Neural-network predictions for materials that may not exist:

Calculations on hexagonal Fe3Ta16TiW12 (11-24) (P6_3/mmc, No. 194) with ML-r2SCAN meta-GGA yield a γ_surf of 3.25 J/m2.
Calculations on cubic Cs2H6Te (111) (Fm-3m, No. 225) (from the bulk band edges) with ML-HSE06 hybrid DFT yield a VBM depth below vacuum of 4.86 eV.